Values estimated by a neural network for real and hypothetical materials (not calculations):

amorphous Se57Te23Si20 by ML-r2SCAN+D3 (remark: a learned potential made the glass) → estimated gap without tail states 1.55 eV
Sc2Ge2O7 (space group P21/m) by ML-r2SCAN+rVV10, quasi-harmonic to first order → mean linear thermal expansion at 300 K by r2SCAN 3.3 10⁻⁶/K
junction between Sr0.5Ba0.5HfSe3 and LaSc0.5In0.5O3, coherently strained to (001)-oriented NdScO3 by an ML model of a dielectric-dependent hybrid + spin-orbit coupling (remark: this method failed a lab check) → hole barrier from the first layer into the second 0.10 eV
W3MoTa8Ba16O48 (space group Cm) by ML-r²SCAN → bulk modulus 96 GPa
Y2GeO5(20-1) grown on AlInP2(001) [zincblende (100)] by ML-r2SCAN+rVV10 (remark: this method failed a lab check) → work of separation 0.91 J/m²
O10H10N2 (space group P21) by ML-r2SCAN+rVV10 → hole mass 24.7 m_e
CuYO3 (space group P63cm) by ML-PBEsol → shear modulus 60 GPa
WNb35N18 (space group Cm), (0 1 0) slab by ML-r²SCAN → work function 3.79 eV
ordered GaSe0.75S0.25 (space group Cmc21) by ML-r2SCAN+rVV10 → shear modulus 19.7 GPa
Ta(110)/hexagonal GaN(0001)A stack by ML-r2SCAN+rVV10 with HSE06 band edges (remark: this method failed a lab check) → electron barrier 1.20 eV
SrZnGe2O6 (space group C2/c), (11-1) surface by ML-r2SCAN+U → surface energy 0.90 J/m²
Mg30ZnTiO32 (space group P4/mmm) by ML-HSE06 → estimated band gap 2.00 eV